## Sr3Ni2Ga9 (R3m, #160)
ML-r²SCAN+rVV10 results
plasma frequency: 3.3 eV

## Ba2CdGa4Si3 (P-4m2, #115)
ML-r²SCAN results
bulk modulus: 57 GPa